Machine-learning estimates, not calculations

{"formula": "baddeleyite-type HfO2", "case": "Ti_Hf-Cu_i complex", "xc": "ML-HSE06", "neutral complex dissociation energy [eV]": 2.06}